| crystal | symmetry | case | method | remark | result |
|---|---|---|---|---|---|
| BaHf34Pd7C7N8 | C2/m | - | ML-PBEsol | - | heat of formation -1.0 eV/atom |
| tin-gallium-selenium glass (41 at.% Sn, 38 at.% Ga and 21 at.% Se) | - | - | ML-r²SCAN with HSE06's shift | a learned potential made the glass; this method failed a lab check | estimated Tauc gap 0.3 eV |
| Ni3GaTa8N2 | Cc, no. 9 | (110) facet | ML-r²SCAN+rVV10 | - | work function Φ 4.2 eV |
| Pb(111) on BeAl2O4(100) (olivine structure) | - | - | ML-r²SCAN+rVV10 | this method failed a lab check | W_sep 0.9 J/m^2 |
| Co3Ta2MgSb3 | Cc, no. 9 | (010) facet | ML-r2SCAN | - | ionization potential 4.2 eV |
| In3ScLiCs | P4/nmm, no. 129 | (201) facet | ML-r2SCAN | - | specific surface energy 0.4 J/m^2 |
| Sr3NbSi4Rh4 | P-3m1, no. 164 | - | ML-r2SCAN | - | bulk modulus B 73 GPa |
| a-Ge0.9P0.1O2.05/4H-SiC stack | - | - | ML-r²SCAN with hybrid band edges | a learned potential made the glass; this method failed a lab check | conduction band offset (Ge0.9P0.1O2.05 relative to 4H-SiC) 0.5 eV |